cubic BAs (110) on tetragonal CuAlS2 (110) was studied in ML-r2SCAN+rVV10 with HSE06 band edges, where its valence band discontinuity ΔE_v (positive if higher in BAs) equals 1.26 eV.
the junction between AlGaAs (Al content 43.75%) and AlGaAs (Al content 81.25%) on InP(110) was studied in ML-HSE06 + SOC (remark: this method failed a lab check), where its valence band discontinuity ΔE_v (positive if higher in Al0.4375Ga0.5625As) equals 0.21 eV.
a (01-15)-oriented rhombohedral Ga2SiS5 surface (space group R-3m) (from the bulk band edges) was studied in ML-r2SCAN meta-GGA, where its E_vac − E_VBM equals 6.30 eV.
Interstitial Ge in PdRhGeO6 (space group P42nm) (in the growth that favours it most) was studied in ML-r2SCAN+rVV10 with HSE06 band edges (remark: further charges may be stable), where its defect formation enthalpy with the Fermi energy at midgap equals 3.14 eV.
tetragonal HfNb2Pd9 (space group I4/mmm) was studied in ML-r2SCAN meta-GGA, where its predicted band gap E_g equals 0.00 eV.
Within ML-r2SCAN+rVV10, a neutral La vacancy in LaPrF6 (space group P321) (La-rich) is found to have a ΔE_f of 16.49 eV.
Within ML-r2SCAN meta-GGA, a dilute Si dopant in fcc Pt is found to have a heat of solution with respect to the pure elemental solute of -1.40 eV.
Rh(111) on WO3(001) (monoclinic tungsten trioxide structure) was studied in ML-r2SCAN+rVV10 (remark: this method failed a lab check), where its work of separation equals 0.83 J m⁻².
Within ML-r2SCAN meta-GGA, amorphous Ba63Ti24Na13 oxide (remark: a learned potential made the glass) is found to have an ε(0) of 15.7.
amorphous Si0.6Ta0.34Sc0.06O2.14 was studied in ML-r2SCAN meta-GGA (remark: a learned potential made the glass), where its formation energy per atom equals -2.96 eV/atom.
Within ML-r2SCAN meta-GGA, a neutral vanadium vacancy (Vac_V) in monoclinic BiV3O9 (space group P2_1/m) (μ_V at the V-rich limit) is found to have a ΔE_f of 10.88 eV.
a (301)-oriented tetragonal Nb5Na2As surface (space group I4/mcm) was studied in ML-r2SCAN meta-GGA, where its H adsorption energy (r2SCAN) equals -1.08 eV.
Within ML-r2SCAN meta-GGA, zinc in rhodium at 900 K is found to have a Gibbs energy of GB segregation of -0.24 eV.
Within ML-DFT (PBEsol), a (001)-oriented orthorhombic ScInN surface (space group Pmmn) is found to have a surface formation energy of 0.49 J m⁻².
a (001)-oriented monoclinic La2Mg6Ag surface (space group C2/m) was studied in ML-RPBE, where its H adsorption energy (RPBE) equals -0.47 eV.
Within ML-r2SCAN+rVV10 with HSE06 band edges, Pd (100)/1L GeS (remark: this method failed a lab check) is found to have an n-SBH of 0.99 eV.